According to ML-r2SCAN+rVV10, AlIn₂PdSn₂Th₃ [I4/mmm] has an rms Fermi velocity ⟨v_F²⟩^(1/2) of 3.9 ×10⁵ m/s. According to ML-r2SCAN meta-GGA, Cu₅Hf₃InPt₂ [P4/mmm] has an rms Fermi velocity ⟨v_F²⟩^(1/2) of 4.7 ×10⁵ m/s. According to ML-r2SCAN meta-GGA, Al₃IrOs [I4mm] has an rms Fermi velocity ⟨v_F²⟩^(1/2) of 5.7 ×10⁵ m/s. According to ML-r2SCAN meta-GGA, CaZn₂Zr [P4/mmm] has an rms Fermi velocity ⟨v_F²⟩^(1/2) of 4.7 ×10⁵ m/s. According to ML-r2SCAN meta-GGA, BaLaAl3Zn4Ga [Amm2] has an rms Fermi velocity ⟨v_F²⟩^(1/2) of 5.8 ×10⁵ m/s. According to ML-r2SCAN meta-GGA, HNi₂Pt₂ [Fd3̄m] has an rms Fermi velocity ⟨v_F²⟩^(1/2) of 3.5 ×10⁵ m/s. At the ML-r2SCAN meta-GGA level, La6Mn2Zn12NiRu3 [Amm2] shows an rms Fermi velocity ⟨v_F²⟩^(1/2) of 2.6 ×10⁵ m/s. At the ML-r2SCAN meta-GGA level, HfZnIn3Ga3 [Pm] shows an rms Fermi velocity ⟨v_F²⟩^(1/2) of 7.5 ×10⁵ m/s.